{"compound": "Hf2MoB2", "space_group": "P4/mbm", "method": "ML-r2SCAN meta-GGA", "predicted band gap [eV]": 0.00}
{"compound": "Al2Cd2TeP2S", "space_group": "Cc", "method": "ML-HSEsol", "static dielectric constant ε0": 9.6}
{"compound": "Mn2GaVO6", "space_group": "P1", "method": "ML-r2SCAN+U and HSE06", "static dielectric constant ε0": 25.5}
{"compound": "InAs/In0.5Ga0.5As on InP(001)", "method": "ML-HSE06 + spin-orbit coupling", "remark": "this method failed a lab check", "conduction band offset Ec(second layer) − Ec(first layer) [eV]": 0.19}
{"compound": "amorphous Se0.51Te0.28Si0.16Ge0.05", "method": "ML-r2SCAN+rVV10", "remark": "a learned potential made the glass", "formation energy per atom [eV per atom]": -0.18}
{"compound": "C18H16Si2Ge2O10", "space_group": "P-1", "method": "ML-r2SCAN+rVV10", "formation energy from the elements [eV per atom]": -0.60}
{"compound": "Ac3La3Ta4V2N16", "space_group": "Cm", "method": "ML-r2SCAN+rVV10", "hole eff. mass [m₀]": 1.28}
{"compound": "WS2 monolayer/Ta(110)", "method": "ML-r2SCAN+rVV10", "unrelaxed interfacial cleavage energy [J/m^2]": 1.81}
{"compound": "TiPd/HfO2 interface", "method": "ML-r2SCAN meta-GGA", "remark": "a learned potential made the glass", "work of separation with slabs frozen at the interface geometry [J/m^2]": 3.04}
{"compound": "Sr0.5Ca0.5TiO3/Ba0.5Sr0.5TiO3 heterostructure (substrate: K0.5Ag0.5TaO3(001))", "method": "an ML model of a dielectric-dependent hybrid + spin-orbit coupling", "remark": "this method failed a lab check", "conduction band offset Ec(second layer) − Ec(first layer) [eV]": -0.18}
{"compound": "(001)-oriented MgHgZn2Se4 surface", "space_group": "I-42m", "system": "from the bulk band edges", "method": "ML-r2SCAN meta-GGA", "ionization potential [eV]": 5.82}
{"compound": "AgZr15O32", "space_group": "P1", "system": "N on O's site", "method": "ML-DD-RSH-CAM", "remark": "further charges may be stable", "(0/−) thermodynamic transition level above the valence band edge [eV]": 2.28}
{"compound": "amorphous Al0.57Si0.33Mg0.1Ox", "method": "ML-r2SCAN meta-GGA", "remark": "a learned potential made the glass", "formation energy per atom [eV per atom]": -3.03}
{"compound": "F-43m BN(110) on F-43m GaAs(111)B, fit 3", "method": "ML-r2SCAN+rVV10 with HSE06 band edges", "valence band offset Ev(film) − Ev(substrate) [eV]": -2.99}
{"compound": "In0.5Ga0.5P0.75Sb0.25/AlAs on GaAs0.625Sb0.375(110)", "method": "ML-HSE06 + spin-orbit coupling", "remark": "this method failed a lab check", "conduction band offset Ec(second layer) − Ec(first layer) [eV]": 0.27}
{"compound": "MnTi2O6", "space_group": "Pnnm", "method": "ML-r2SCAN, with HSE06's ε∞", "static dielectric constant ε0": 76}
{"compound": "Na2HgS2", "space_group": "C2/m", "method": "ML-r2SCAN meta-GGA", "remark": "without LO-TO splitting", "top zone-centre optical mode [1/cm]": 389}
{"compound": "YPd2Fe2", "space_group": "Pmmn", "method": "ML-r2SCAN meta-GGA", "plasma frequency ωp [eV]": 3.50}
{"compound": "PtTe3", "space_group": "Immm", "method": "ML-r2SCAN meta-GGA", "room-temperature resistivity [micro-ohm cm]": 25.3}
{"compound": "MgTl3ZnCuF9", "space_group": "Cmmm", "method": "ML-r2SCAN meta-GGA", "bulk modulus K [GPa]": 64}
{"compound": "SnS monolayer/Ti(0001)", "method": "ML-r2SCAN+rVV10 with HSE06 band edges", "remark": "this method failed a lab check", "n-type Schottky barrier height [eV]": 1.06}
{"compound": "LaTaO4", "space_group": "Pbcn", "system": "Ti replacing Ta", "method": "ML-HSE06 hybrid DFT", "remark": "further charges may be stable", "(0/−) thermodynamic transition level above the valence band edge [eV]": 1.00}
{"compound": "CuZrS3", "space_group": "P21/m", "system": "Cu_Zr–Zr_Cu double antisite, charge: 0", "method": "ML-r2SCAN+rVV10", "total energy change on exchanging the positions of two nearby atoms [eV]": 1.28}
{"compound": "La2AgAlB9", "space_group": "I4/mmm", "method": "ML-r2SCAN meta-GGA", "formation energy from the elements [eV per atom]": -0.44}